# Predictions of a model fitted to DFT for possibly hypothetical materials

ML-r²SCAN+rVV10 with HSE06 band edges run on monoclinic Ga2TeS2 [Cc], Ga-site Ta, in the growth that favours it most (remark: further charges may be stable) finished: formation energy (E_F = E_g/2) = 2.54 eV
ML-r²SCAN run on orthorhombic HfSn7O16 (100) [Immm], from the bulk band edges finished: VBM depth below vacuum = 8.15 eV
ML-r²SCAN+rVV10 with HSE06 band edges run on CuZn (110)/SrHfO3 (001) stack finished: n-type Schottky barrier height = 2.17 eV
ML-r²SCAN run on amorphous Si81Ti19 oxynitride with 36% N (remark: a learned potential made the glass) finished: formation energy per atom = -2.18 eV/atom
ML-r²SCAN run on ZrZn on a ZnO (10-10) substrate finished: interfacial energy = -1.62 J/m^2
ML-r²SCAN with HSE06 band edges run on PdSn on Ga2AsSb(001) (remark: this method failed a lab check) finished: n-type Schottky barrier height = 0.17 eV
ML-r²SCAN run on monoclinic RbLiTiS3 (223) [C2/c] finished: surface energy per unit area = 0.33 J/m^2
ML-r²SCAN with HSE06's shift run on amorphous 63.5TeO2–30.7TiO2–5.8Nb2O5 (mol%) (remark: a learned potential made the glass; this method failed a lab check) finished: estimated E_Tauc = 3.59 eV